Crystal & Space group & System & Method & Remark & Result \\
\hline
Zr-terminated Zr2SnC (0001) with a Be (0001) overlayer & - & - & ML-r²SCAN+rVV10 & this method failed a lab check & work of separation (WoS) 4.05 J/m^2 \\
TiRe/Si (111) Schottky junction, with interfacial Ca & - & - & ML-r²SCAN with HSE06 band edges & this method failed a lab check & Schottky barrier height for electrons 0.28 eV \\
Sr6Y2Pd2Se7 & Pbca & - & ML-DFT-r2SCAN & without LO-TO splitting & maximum zone-center phonon frequency (no LO-TO splitting) 209 cm^-1 \\
C2H8NHfO6Sn2 & P-1 & - & ML-r²SCAN+rVV10 & - & CBM effective mass 1.96 m0 \\
HfCo7O4 & Cmmm & - & ML-DFT-r2SCAN & - & Drude plasma frequency calculated with r2SCAN 1.99 eV \\
Zr2TiO6 & Fddd & - & ML-DFT-r2SCAN & - & direction-averaged phonon thermal conductivity of the isotopically pure crystal at room temperature from the Boltzmann transport equation with r2SCAN 4.4 W m-1 K-1 \\
Pnnm CuSe2(010) on I41/amd In2S3(001), fit 2 & - & - & ML-r²SCAN+rVV10 with HSE06 band edges & this method failed a lab check & Schottky barrier height for electrons 0.51 eV \\
Ti6NiGe4O21 & R3 & - & ML-r²SCAN+U & - & G 97 GPa \\
Rb8EuSi3Sn4Te16 & Pmn21, #31 & - & ML-r²SCAN+rVV10 & - & G 9.1 GPa \\
GdSi2/diamond (111) Schottky junction & - & - & ML-DFT-r2SCAN & - & interface energy 2.67 J/m^2 \\
R-3 CaMgC2O6(10-14) on F-43m LiZnN(110) & - & - & ML-r²SCAN+rVV10 & this method failed a lab check & work of interfacial separation 0.96 J/m^2 \\
BaNi2P2 & I4/mmm, #139 & - & ML-DFT-r2SCAN & - & intrinsic resistivity at 300 K 33.4 μΩ·cm \\
SrZr4(AsO4)6 & R-3, #148 & nitrogen at the oxygen position & ML-DFT-HSE06 & further charges may be stable & transition level ε(+/0) measured from the VBM 1.67 eV \\
Sr4As2Te & Fd-3m & - & ML-r²SCAN+rVV10 & - & G 6.1 GPa \\
(01-18) Zr3BaO2N2 surface & R-3m, #166 & - & ML-DFT-r2SCAN & - & H adsorption energy (r2SCAN) -0.77 eV \\
(11-2) Na6GaP3 surface & P-1, #2 & - & an ML model of the study of adsorption in HSE06+D4 (starting from r²SCAN+rVV10's structures) & - & HSE06-D4 adsorption energy of CO -0.47 eV \\
BaMg3Si2 & P1 & at 300 K & ML-DFT-r2SCAN & - & isotope-pure lattice thermal conductivity (LTC) 2.30 W m-1 K-1 \\
1L-phosphorene supported on As (0001) & - & - & ML-r²SCAN+rVV10 with HSE06 band edges & this method failed a lab check & Schottky barrier height for electrons 0.61 eV \\
Mg2Zn3SeS4 & Cm & - & ML-DFT-r2SCAN & - & K_0 67 GPa \\
BaZnSnS4 & Fdd2, #43 & - & ML-r²SCAN+rVV10 & - & effective hole mass 1.70 m0 \\
TiNi/GaN (0001) Schottky junction & - & - & ML-r²SCAN with HSE06 band edges & this method failed a lab check & Schottky barrier height for electrons 0.45 eV \\
Ca3LaInGa2Sb6 & R3c & Sb and La on each other's sites, charge: 0 & ML-r²SCAN+rVV10 & - & ΔE for site exchange of a nearby atom pair 2.69 eV \\
WMoSi & Pnma, #62 & - & ML-DFT-r2SCAN & - & free-carrier plasma frequency 4.03 eV \\
Lu3ScSe6 & R-3 & - & ML-r²SCAN+rVV10 & - & effective hole mass 0.64 m0 \\